Estimates from a network trained on simulations for real and hypothetical materials

Crystal  Method  Remark  Cation coordination number (mean)
amorphous Ti$_{0.43}$Al$_{0.42}$Zr$_{0.15}$O$_{x}$  ML-r²SCAN+rVV10  a learned potential made the glass  5.39
amorphous Hf69Lu16La15 oxide  ML-r²SCAN+rVV10  a learned potential made the glass  6.41
amorphous Sn$_{0.45}$Si$_{0.26}$In$_{0.17}$Pb$_{0.12}$O$_{x}$  ML-r²SCAN+rVV10  a learned potential made the glass  5.23
amorphous Si-P-Ti-O-N (cation ratio Si:P:Ti = 65:20:15, N/(N+O) = 0.16)  ML-r²SCAN+rVV10  a learned potential made the glass  4.12
amorphous In$_{0.57}$Ga$_{0.31}$Hf$_{0.12}$O$_{x}$  ML-r²SCAN+rVV10  a learned potential made the glass  5.39
amorphous Al65P35 oxynitride with 44% N  ML-r²SCAN+rVV10  a learned potential made the glass  4.21
amorphous Bi55In45 oxide  ML-r²SCAN+rVV10  a learned potential made the glass  5.06
amorphous Al61Sr39 oxide  ML-r²SCAN+rVV10  a learned potential made the glass  5.07
amorphous Nb$_{0.49}$Al$_{0.2}$W$_{0.17}$Ge$_{0.14}$O$_{x}$  ML-r²SCAN+rVV10  a learned potential made the glass  5.00
amorphous Sn52Hf25As23 oxide  ML-r²SCAN+rVV10  a learned potential made the glass  5.70
amorphous TeSiGeO$_{x}$ (Te:Si:Ge = 61:30:9)  ML-r²SCAN+rVV10  a learned potential made the glass  4.08
amorphous N65Si35 oxynitride with 50% N  ML-r²SCAN+rVV10  a learned potential made the glass  4.08
amorphous Zr45Ti22Ta21Hf12 oxide  ML-r²SCAN+rVV10  a learned potential made the glass  6.21
amorphous Ba-Zr-O-N (cation ratio Ba:Zr = 75:25, N/(N+O) = 0.47)  ML-r²SCAN+rVV10  a learned potential made the glass  5.32
amorphous Hf-Si-O-N (cation ratio Hf:Si = 66:34, N/(N+O) = 0.37)  ML-r²SCAN+rVV10  a learned potential made the glass  5.33
amorphous SiKO$_{x}$ (Si:K = 82:18)  ML-r²SCAN+rVV10  a learned potential made the glass  4.51